Estimated by a model fitted to DFT

Compound  Theory  Remark  Work of separation [J/m²]
Pm-3m TbMg(110) on Cmcm HfGe2(010)  ML-r2SCAN+rVV10  -  2.44
zinc tungstate (110)/calcium bromide (010)  ML-r2SCAN+rVV10  -  0.69
Th2N2Te(101)/TlAgTe(100)  ML-r2SCAN+rVV10  -  0.79
titanium aluminide (110)/ruthenium dioxide (110)  ML-r2SCAN+rVV10  -  5.09
titanium diselenide (0001)/Zr5Te6(10-10)  ML-r2SCAN+rVV10  -  0.27
I4/mmm Ca4P2O(001) on P4/nmm Ba2OTe(001)  ML-r2SCAN+rVV10  -  0.43
cobalt monoboride (001)/rhombohedral gallium oxide (10-11)  ML-r2SCAN+rVV10  this method failed a lab check: work of separation  2.24
vanadium(110) deposited on C-terminated Ti3AlC(111)  ML-r2SCAN+rVV10  this method has passed no lab check, and failed one on pairs that react  5.46
cobalt(0001) deposited on tellurium dioxide (101)  ML-r2SCAN+rVV10  this method failed a lab check: a work of adhesion's change between two substrates  1.36
sodium(110) deposited on iridium oxide (101)  ML-r2SCAN+rVV10  this method has passed no lab check, and failed one on pairs that react  2.24
strontium fluoride (111)/red lead (110)  ML-r2SCAN+rVV10  -  0.29
I4/mcm Ta2B(001) on Fm-3m TiN(100)  ML-r2SCAN+rVV10  -  3.87
titanium(0001)/LaCu2(10-11)  ML-r2SCAN+rVV10  -  2.91
Fd-3m LuIr2(100) on Pnma LaAsTe(001)  ML-r2SCAN+rVV10  this method failed a lab check: work of separation  1.98
Ti4O5(001)/molybdenum monocarbide (10-10)  ML-r2SCAN+rVV10  -  4.92
perovskite calcium stannate (001)/thorium dioxide (110)  ML-r2SCAN+rVV10  -  1.48